Properties predicted by machine learning for real and hypothetical materials

formula  symmetry  theory  bulk elastic modulus [GPa]
Cu6ScTa7O22  #148  ML-r2SCAN+U  206
KMn2Al3Si2O10(OH)2  #1  ML-DFT (r2SCAN)  75
Y2CrTiO6  #14  ML-r2SCAN+U+rVV10  198
Nd2HfCuSi2O10  #123  ML-DFT (r2SCAN)  157
NaC7  Cmmm  ML-DFT (r2SCAN)  122
Ba3Lu2Mg2Zn3O11  #216  ML-DFT (r2SCAN)  118
Hf2Cr3Al  #166  ML-DFT (r2SCAN)  96
Sc3ZnAl  #63  ML-DFT (r2SCAN)  74
Y8Zn4CrGa5Sn6  #8  ML-DFT (PBEsol)  75
Mo5WZn2  #152  ML-DFT (r2SCAN)  234
YSi3SnAuSe3S4  #81  ML-DFT (r2SCAN)  34
RhV2O5  #15  ML-r2SCAN+U  220